Estimates, from a fitted model

# ML-estimated phonon thermal conductivity [W/(m K)]; ML-estimated formation enthalpy [eV per atom]
GdPd2Ge, 1.90 -0.91
Sn0.04Nb0.76CoSb, 3.51 -0.35
Cu0.01Bi2S2.8Se0.2, 0.77 -0.32
HfCoBi, 8.7 -0.44
Li2HgPb, 1.81 -0.37
SrMn2, 4.91 0.09
ZnAg2GeTe4, 0.85 -0.21
HfFe10Ni2, 9.0 -0.10
Pt2.4Rh0.6Mo, 5.9 -0.24
Zn2Bi2S, 1.88 -0.28
Cd2SbSe2, 0.90 -0.44
NiPdSb6 [Im-3], 2.04 -0.23
Ga0.0405In0.7695MnSb, 1.40 -0.14
NbCoSi, 21.0 -0.70
SrMg2Bi2, 4.03 -0.68
Nb0.85GaCo0.99Ni0.01, 7.3 -0.37
ReTeSe, 10.1 -0.33
Mn4B [Pm-3m], 17.0 -0.19
Cu0.01Bi2Te2Se0.95S0.05, 0.83 -0.21
RbBi3P2S10, 0.73 -0.51
Nd0.85Fe3.2Ru0.8Sb12, 1.18 -0.22
Co5.6Ni3.4S8, 10.4 -0.51
MgAl2MnS6, 3.47 -1.27
ZrAg4S4, 0.52 -0.66
EuCuZn, 2.91 -0.25
ZnAg2SnTe4, 1.06 -0.25
EuBe2Sb2, 6.6 -0.50
LaTeBr, 1.29 -2.01
BaSnTe [Pca21], 0.99 -1.22
Ca5Ga2P6 [Pnma], 2.44 -1.09
Ag0.8InZn0.2Se2, 0.72 -0.51
Sb2TeI, 0.76 -0.16